{"formula": "Sc10Cu4NiSn6", "sg": "I4/mmm", "xc": "ML-r²SCAN", "imaginary part of the interband dielectric function at 2 eV": 17}
{"formula": "Nb3Zn3Ga2", "sg": "P-62m", "xc": "ML-r²SCAN", "imaginary part of the interband dielectric function at 2 eV": 21}
{"formula": "WPd4Pt4", "sg": "I4/mmm", "xc": "ML-r²SCAN", "imaginary part of the interband dielectric function at 2 eV": 37}
{"formula": "Ba7Sc7Ga6Sn8", "sg": "P63/mmc", "xc": "ML-r²SCAN", "imaginary part of the interband dielectric function at 2 eV": 18}